Estimates, from a fitted model

compound | ML-estimated ionization potential [eV]
AsFeS3 is 5.77
Cd3Pd2SSe14Zr4 is 6.04
Br15RbSn6Tl2 is 6.23